Approximate values from a learned model for possibly hypothetical materials (not first-principles results):

compound; symmetry; functional; remark; result
film of NaI(100) (Fm-3m) on HfS3(001) (P21/m); -; ML-r2SCAN+rVV10 with HSE06 band edges; -; CBM of NaI relative to HfS3 3.09 eV
Ba2Li2TeSeF2; P4mm; ML-HSE06 hybrid DFT; -; refr. index 2.01
Pd6GeSe; P4/mmm; ML-r2SCAN meta-GGA; -; bare Drude plasma energy 3.49 eV
amorphous TeO2-La2O3-ZrO2-HfO2 (molar ratio 76.8:8.1:9.7:5.4); -; ML-r2SCAN with HSE06's shift; "a learned potential made the glass; this method failed a lab check"; n(633 nm) 2.102